Machine-learning estimates, not calculations

- InGaSb2(001) [P-4m2] [zincblende (100)]/YCuS2(100) [Pnma] interface: ML-predicted r2SCAN+rVV10 work of separation 0.47 J/m²